Machine-learning estimates, not calculations

sinoite (disilicon dinitride oxide), (Sn_Si–Ba_Si) defect complex | ML-HSE06 (remark: shallow levels aren't counted) | (-1/-2) defect level above the top of the valence band: 2.88 eV
GaN [P63mc], H migration by the interstitial mechanism, wurtzite, charge -1 | estimated r²SCAN | migration barrier: 1.7 eV
h-BN [P63/mmc], Ag on B's site next to Nb on B's site | ML-predicted HSE06 | complex binding energy (Ag_B[-1] + Nb_B[0] -> (Ag_B-Nb_B)[-1], > 0 is attractive): 2.52 eV
alpha-quartz GeO2 [P3121], C on O's site next to Ca on Ge's site | ML-predicted HSE06 (remark: shallow levels aren't counted) | (+3/+2) defect level below the bottom of the conduction band: 3.74 eV
ZnO [P63mc], F migration by the interstitial mechanism, wurtzite, charge +1 | surrogate HSE06 | migration barrier: 1.69 eV
Cu2O [Pn-3m], Ag on Cu's site next to F on O's site | ML-estimated HSE06 | complex binding energy (Ag_Cu[0] + F_O[0] -> (Ag_Cu-F_O)[0], > 0 is attractive): 0.38 eV
HfZrO4 (hafnium zirconate) [Pc], (P_O–Ga_Hf) defect complex, an ordered alloy | ML-HSE06 | complex binding energy (Ga_Hf[-1] + P_O[+5] -> (Ga_Hf-P_O)[+4], > 0 is attractive): 2.97 eV
α-quartz silicon dioxide [P3221], (Mg_Si–K_Si) defect complex | ML-predicted HSE06 (remark: shallow levels aren't counted) | (-3/-5) defect level below the bottom of the conduction band: 2.46 eV
hexagonal lanthanum(III) oxide, (Te_O–C_La) defect complex | ML-HSE06 | complex binding energy (neutral pair from neutral constituents, > 0 is attractive): 2.37 eV
anatase titania [I41/amd], (Hf_Ti–Ga_O) defect complex | surrogate HSE06 | complex binding energy (Ga_O[-1] + Hf_Ti[0] -> (Ga_O-Hf_Ti)[-1], > 0 is attractive): -0.13 eV
3C-carborundum [F-43m], (v_Si–Ga_C) defect complex | estimated HSE06 (remark: shallow levels aren't counted) | (+2/+1) defect level below the bottom of the conduction band: 2.2 eV
molybdenite (molybdenum(IV) sulfide) [P63/mmc], (Sn_Mo–P_S) defect complex | ML-predicted HSE06 (remark: shallow levels aren't counted) | (-1/-2) defect level above the top of the valence band: 0.81 eV